Calculated results with some random noise added

According to approximate HSE06, the S_O-Ta_Hf complex in monoclinic HfO2 (remark: a level of S_O–Ta_Hf may be missing) has a ε(+1/0) referenced to the valence band edge of 4.08 eV.